Surrogate-model predictions

[estimated r2SCAN+rVV10] film of trigonal silicon ditelluride (01-11) on face-centered cubic gold(111): work of separation = 0.95 J/m²
[estimated r2SCAN+rVV10] film of orthorhombic CaTi2O4(010) on orthorhombic diniobium carbide (100): work of separation = 2.75 J/m²
[estimated r2SCAN+rVV10] film of hexagonal thulium(0001) on half-Heusler YNiSb(110) (remark: this method failed a lab check: work of separation): work of separation = 2.42 J/m²
[estimated r2SCAN+rVV10] film of cubic lithium chloride (100) on orthorhombic thorium diselenide (101): work of separation = 0.13 J/m²
[estimated r2SCAN+rVV10] film of tetragonal MnIr(110) on trigonal silicon ditelluride (0001): work of separation = 2.2 J/m²
[estimated r2SCAN+rVV10] film of cubic CoGa(110) on tetragonal Ta4N5(100): work of separation = 2.37 J/m²
[estimated r2SCAN+rVV10] film of CrSi2-type niobium digermanide (10-10) on tetragonal dititanium nitride (110): work of separation = 3.99 J/m²
[estimated r2SCAN+rVV10] P63/mmc Os(0001) on P-3m1 Sb2Te(0001): work of separation = 2.21 J/m²